At the ML-HSE06 level, potassium metatitanate (K2TiO3) (Cmcm, #63) shows an optical dielectric constant of 2.99.
At the ML-HSE06 level, Au on Ba's site in Ba2SiSnAu4S4O4 (P3m1) (remark: further charges may be stable) shows a (0/-1) acceptor level above the valence band of 0.20 eV.
According to ML-r²SCAN, quasi-harmonic to first order, Ga2PtO5 (C2/m, #12) has a direction-averaged linear expansion coefficient α_L(300 K) computed with the r2SCAN functional of 4.1 ppm/K.
At the ML-HSE06 level, RaSnO2 (Pmmn) shows a predicted band-gap energy of 1.62 eV.